Estimates from a network trained on simulations for materials that may not exist:

With ML-r²SCAN and r²SCAN+rVV10, we obtain for Hg₃AsSe₄I (P6₃mc, no. 186) a static k value of 16.
With ML-r2SCAN, we obtain for BeGa₂Se₂S₂ (P1, no. 1) a static k value of 9.
With ML-r²SCAN and r²SCAN+rVV10, we obtain for C₅H₁₀ClNO (P2₁2₁2₁, no. 19) a static k value of 4.0.
With ML-r2SCAN, we obtain for NaPS2 (R-3m) a static k value of 16.